Machine-learning estimates, not calculations

[surrogate HSE06] monoclinic HfO2 (space group P21/c), Lu_Hf-Na_i pair (remark: shallow levels aren't counted): transition level above valence band (-1/-2) = 5.67 eV
[estimated HSE06] zinc-blende SiC, Ta at a site normally held by Si immediately neighbouring a vacancy left by a missing Si atom: neutral-state association energy = 1.94 eV